ML estimates for known or invented materials (not simulated directly):

Crystal	Space group	Method	Predicted band gap [eV]
tetragonal Pt4PdSr2Ge3	P-4m2, No. 115	ML-HSE06	0.00
orthorhombic TiGeO4	Cmc21, No. 36	ML-DD-RSH-CAM	4.90
triclinic Cd2Zn4Tl6Br9F9	P1, No. 1	ML-HSE06	4.05
CaCd(OH)2Cl2	P3m1	ML-DD-r2SCANH with spin-orbit coupling	6.63
La5Y10FeO24	P42nm	ML-HSE06	4.13
C13H7N3Se	P21	ML-HSE06	2.35
cubic RbCsHSeI	P-43m, No. 215	ML-HSE06	4.02
orthorhombic La2TeS2	Pnma, No. 62	ML-HSE06	0.95
triclinic AgSiPS	P-1, No. 2	ML-HSE06	1.96
Zr15WO32	I-42m	ML-HSE06	2.65
monoclinic Ag2CeNa2S4	C2/m, No. 12	ML-HSE06	1.50
monoclinic yttrium sulfate hydroxide (Y(SO4)(OH))	P21/c, No. 14	ML-HSE06	7.62
hexagonal Zn4Sc4Pd	P-62m, No. 189	ML-HSE06	0.00
triclinic TiGeF6	P-1, No. 2	ML-DD-RSH-CAM with spin-orbit coupling	6.81
trigonal PuFr2Cl6	P-3m1, No. 164	ML-HSE06	2.83
monoclinic Y4Se3S2	C2/m, No. 12	ML-HSE06	0.00